{"formula": "amorphous La2O3-SiO2-MgO-TiO2 (34.2 mol% La2O3, 12.1 mol% MgO and 5.4 mol% TiO2, balance SiO2)", "xc": "an ML model of a learned potential", "density ρ [g/cm3]": 4.79}